Machine-learning estimates, not calculations

Within estimated HSE06, Be on Hf's site next to Mg on Hf's site in HfO2 (Pca21) (remark: shallow levels aren't counted) is found to have a ε(0/-1) referenced to the valence band edge of 1.55 eV.